To the reader: each result here is what a machine-learned model estimates the named functional would give, not a calculation or measurement. Some random noise has been added.

[ML-HSE06] The interstitial trapping energy (energy before capture minus energy after, neutral charge states throughout) for a monovacancy with three Mg substituted in its first shell in Si (Fd-3m) with a single Sc interstitial attached is 2.5 eV.
The short answer is that the ML-HSE06 neutral-pair binding energy for the La_Ge substitutional defect and the Pt interstitial side by side in SiGe (F-43m) is 2.3 eV.
The attachment energy (one extra neutral interstitial joining a neutral cluster, positive if bound) for the complex formed when an extra Hf atom between lattice sites joins a vacancy decorated with three Ga on adjacent substitutional sites in Ge, according to ML-HSE06, is about 2.5 eV.
The interstitial binding energy (relative to the existing neutral cluster and a distant neutral interstitial, positive if bound) that ML-HSE06 assigns to interstitial Cr attached to the vacancy-centred Bi4V cluster in germanium is about 0.6 eV.
Here the neutral-state binding energy for the nearest-neighbour configuration of the Fe interstitial and a single O interstitial in SiGe (F-43m) is given by ML-HSE06 as 0.7 eV.
Evaluating the incremental interstitial binding energy for the complex formed when an extra N atom between lattice sites joins a monovacancy with two C substituted in its first shell in Si (Fd-3m) (remark: all defects neutral) with ML-HSE06 gives 3.0 eV.
Our ML-HSE06 estimate of the binding energy for Ca at a site normally held by Ge in the first coordination shell of the Zn_i defect in SiGe, ordered as zinc blende (the real alloy is random) (remark: all defects neutral) is 2.84 eV.
Q: What is the ML-HSE06 pairing energy (isolated neutral defects minus neutral pair, positive if bound) for a pair of adjacent defects in Si (Fd-3m) comprising Zr at a site normally held by Si and a substitutional P atom? A: 1.35 eV.
The defect-defect binding energy that ML-HSE06 assigns to one Fe atom in place of a host Ge atom and a single Be atom replacing Ge side by side in SiGe (F-43m) (remark: all defects neutral) is 0.44 eV.
This section concerns the 1NN complex of a single B interstitial with substitutional Sn on the Ge site in SiGe, whose pair binding energy (neutral charge states, negative if unbound) in ML-HSE06 is about 0.16 eV.
For the interstitial trapping energy of the complex formed when a single Co interstitial joins a vacancy whose nearest neighbours include three Mg in silicon (remark: all defects neutral), ML-HSE06 yields 2.7 eV.
Based on ML-HSE06, the neutral-pair binding energy for the Fe interstitial and an extra F atom between lattice sites in adjacent positions in the silicon lattice is estimated at 0.8 eV.
We report the ML-HSE06 total vacancy-dopant binding energy for a vacancy with two C and one Zn on neighbouring lattice sites in Si (remark: all defects neutral) as 2.7 eV.
For the neutral-state binding energy of a pair of adjacent defects in SiGe comprising the Br-on-Si substitution and Mg on the Si sublattice, ML-HSE06 yields 1.8 eV.
Applied to the Mo interstitial attached to a vacant site bordered by four Bi in substitutional positions in silicon, ML-HSE06 gives the interstitial binding energy (relative to the existing neutral cluster and a distant neutral interstitial, positive if bound) as 0.5 eV.
The entry for the defect in Ge made by adding O at an interstitial site to the C4V cluster (remark: all defects neutral) records the ML-HSE06 interstitial trapping energy as 1.9 eV.
